Surrogate-model predictions

ML-r2SCAN+rVV10 predicts that a Ti$_{3}$AlN (100)/SrRuO$_{3}$ (010) junction has a work of separation of 6.6 J/m².
ML-r2SCAN+rVV10 gives Pnma TiB(001) on P2/c GdTaO4(11-1) (remark: this method failed a lab check: work of separation) a work of separation of 2 J/m².